Estimates, from a fitted model

# ML-estimated zero-frequency dielectric constant; ML-estimated hardness H [HV]; ML-estimated electronic dielectric constant; ML-estimated highest optical phonon frequency [cm⁻¹]; ML-estimated compression modulus [gigapascals]
Sc2Ga4NiS10 is 12.0, 400, 6.1, 430, 54
K3EuBr6 is 5.8, 64, 2.77, 190, 14.9
Ti3Mg3Sc4Bi6O24 is 70, 619, 5.0, 790, 109
Cd2CoSi2O7 (space group P-421m) is 8.8, 620, 3.07, 980, 121
TlCrWO5 is 19.5, 556, 4.76, 940, 71
Sr2LiGeO4H is 11.6, 440, 3.48, 1600, 58
Ba3FeNb2O9 is 38.5, 800, 4.91, 780, 144
Sr5TaP2N7S2 is 15.1, 636, 5.0, 1100, 84